Compound & Theory & Remark & W$_{sep}$ [J/m2] \\
\hline
Ba(110)/HfGeO$_4$(001) interface & ML-r²SCAN+rVV10 & this method failed a lab check & 1.57 \\